Formula  Functional  Remark  Valence offset (film less substrate) [eV]
cubic SiC2N4(100) on top of hexagonal MoS2(0001)  ML-r²SCAN+rVV10 with HSE06 band edges  -  -1.82
tetragonal ThOS(001) on top of Cl2O3(110) (Fdd2)  ML-r²SCAN+rVV10 with HSE06 band edges  -  1.26
monoclinic HfSe3(10-1) on top of half-Heusler NbFeSb(110), lattice match 2  ML-r²SCAN+rVV10 with HSE06 band edges  -  0.40
trirutile ZnSb2O6(101) on top of tetragonal CuGaS2(101), lattice match 2  ML-r²SCAN+rVV10 with HSE06 band edges  -  -2.38
rhombohedral MoS2(0001) on top of rhombohedral SrZrN2(10-14)  ML-r²SCAN+rVV10 with HSE06 band edges  -  -0.72
rhombohedral Bi2Te2S(0001) on top of orthorhombic Ba2ZnAs2(010)  ML-r²SCAN+rVV10 with HSE06 band edges  -  -0.89
cubic CaSe(100) on top of rhombohedral InSe(0001)  ML-r²SCAN+rVV10 with HSE06 band edges  -  0.55
tetragonal ScVO4(101) on top of KSmO2(10-14) (R-3m)  ML-r²SCAN+rVV10 with HSE06 band edges  4f levels left out  -1.40